Formula & Symmetry & Case & Functional & Remark & Result \\
\hline
Nb7Ta8CrC16 & Cmmm & - & ML-DFT (PBEsol) & - & estimated electronic band gap 0.00 eV \\
Ga9As8N (100) surface & No. 1 & - & ML-r2SCAN meta-GGA & - & specific surface energy 0.70 J/m2 \\
Sr3Ga4O9 & No. 155 & - & ML-HSE06 hybrid DFT & - & estimated electronic band gap 4.52 eV \\
HfS3 & No. 11 & point defect N_S & ML-r2SCAN+rVV10 with HSE06 band edges & further charges may be stable & (1-/0) level relative to the valence band maximum 1.20 eV \\
Pd3VMo (010) surface & No. 11 & - & ML-r2SCAN meta-GGA & - & E_vac − EF 4.68 eV \\
BaLi3Ca20 (100) surface & No. 215 & - & ML-r2SCAN meta-GGA & - & E_vac − EF 2.74 eV \\
AlSb & F-43m & Ni on Al's site & ML-r2SCAN+rVV10 with HSE06 band edges & further charges may be stable & (1-/0) level relative to the valence band maximum 0.43 eV \\
LaMnNi12Rh4 & C2/m & - & ML-r2SCAN meta-GGA & - & formation enthalpy -0.10 eV/atom \\
YZn3Be2 (010) surface & No. 74 & - & ML-DFT (PBEsol) & - & specific surface energy 1.65 J/m2 \\
Cs2Am3Ti3O7 & No. 4 & - & ML-DFT-LDA & - & formation enthalpy -2.62 eV/atom \\
RuO2(101) contact to AlGa3N4(010) [wurtzite (11-20)] & - & - & ML-r2SCAN+rVV10 with HSE06 band edges & this method failed a lab check & Schottky barrier height for electrons 2.07 eV \\
PtCoO2(11-20) contact to HgCdTe2(100) [zincblende (110)] & - & - & ML-r2SCAN+rVV10 with HSE06 band edges & this method failed a lab check & Schottky barrier height for electrons -0.20 eV \\